# Surrogate-model predictions for possibly hypothetical materials

[ML-r²SCAN] tetragonal YPd5P (P4/mmm, tetragonal): Debye temperature T_D = 302 K